# Predictions of a model fitted to DFT for known or invented materials (not simulated directly)

With ML-r2SCAN with HSE06 band edges, we obtain for a film of RhTe2 on InP (001) (remark: this method failed a lab check) an electron barrier of 0.50 eV.